Estimates, from a fitted model

For each compound: ML-estimated melting point [K]; ML-estimated average atomic volume [Å³]; ML-estimated formation enthalpy per atom [eV atom⁻¹]; ML-estimated bulk modulus [gigapascals]; ML-estimated highest Γ-point phonon frequency [THz]
Zr22W: 1833 22.9 -0.05 93 5.67
AgDySe$_{2}$: 1420 24.8 -1.36 56 5.59
CuI$_{3}$K: 632 36.7 -0.83 14.0 5.17
Cl$_{6}$Cs$_{2}$S: 765 29.6 -1.24 13.3 11.4
Mg$_{0.8}$Zn$_{1.2}$O$_{2}$: 2126 11.85 -2.32 130 18.2
ScMn12: 1544 13.10 -0.09 124 10.4
O$_{5}$RhSr$_{2}$: 1649 13.65 -2.04 118 21.4
ruthenium tetrabromide: 460 29.2 -0.39 11.8 9.20
Al0.7784Si0.1946Se: 1311 24.1 -0.90 35.9 14.1
cubic InPt (P2$_{1}$3): 1466 17.68 -0.53 156 5.01
VTe3Pb: 1048 28.2 -0.37 35.9 7.33
CoSe$_{7}$: 618 24.7 -0.11 20.7 8.78
Br$_{9}$Ce$_{2}$Dy: 996 31.2 -2.24 27.2 5.74
MoBr5: 505 30.3 -0.57 11.2 9.52
CeGa: 1457 26.1 -0.65 57 5.11
GdSn: 1763 27.8 -0.84 61 4.52
BrCl$_{7}$Sc$_{2}$: 681 27.2 -2.02 15.4 11.6
Cl$_{6}$GdRb$_{3}$: 1025 34.2 -2.41 17.4 7.51
gold dioxide: 899 12.76 0.06 77 21.8
Cs$_{8}$Te$_{6}$Ti: 982 48.2 -1.19 12.2 6.22
Cs$_{3}$H$_{11}$O$_{9}$Sr$_{2}$: 685 13.00 -1.60 23.6 103
Mn$_{7}$O$_{20}$Ti$_{5}$: 1738 10.89 -2.64 153 22.5
TlY$_{2}$: 1661 27.8 -0.46 59 4.50
Cl$_{5}$Li$_{2}$P$_{3}$Zr$_{3}$: 1120 21.3 -1.75 36.2 13.0